Estimated by a model fitted to DFT

Compound	Functional	Remark	Interfacial work of separation [J/m2]
TaN (100) [Fm-3m] covered by PtIn2 (111) [Fm-3m]	ML-estimated r²SCAN+rVV10	-	1.38
KErTe2 (10-14) [R-3m] covered by KBr (110) [Fm-3m]	ML-estimated r²SCAN+rVV10	-	0.37
Im-3m V(100) on P63/mmc Ti(10-10)	ML-estimated r²SCAN+rVV10	-	4.44
Sr3GeO (100) [Pnma] covered by Co (110) [Fm-3m]	ML-estimated r²SCAN+rVV10	this method failed a lab check: work of separation	1.57
Ba3SiO5 (001) [I4/mcm] covered by Nb3Au (100) [Pm-3n]	ML-estimated r²SCAN+rVV10	this method failed a lab check: work of separation	1.86
I4/mmm Na4OI2(001) on Fm-3m BaSe(100)	ML-estimated r²SCAN+rVV10	-	0.46
V3S (110) [I-42m] covered by Ta5B6 (010) [Cmmm]	ML-estimated r²SCAN+rVV10	-	4.8
GaSb (100) [F-43m] covered by KMgF3 (100) [Pm-3m]	ML-estimated r²SCAN+rVV10	-	0.32
CuAu3 (110) [Pm-3m] covered by Ta2AlC (0001) [P6_3/mmc]	ML-estimated r²SCAN+rVV10	-	4.07
Cr (110) [Im-3m] covered by Ni2Ge (100) [Pnma]	ML-estimated r²SCAN+rVV10	-	3.8
CaIn2P2 (0001) [P6_3/mmc] covered by HfO2 (001) [P4_2/nmc]	ML-estimated r²SCAN+rVV10	-	0.98
V3Sb (100) [Pm-3n] covered by Co2MnSn (111) [Fm-3m]	ML-estimated r²SCAN+rVV10	-	4.77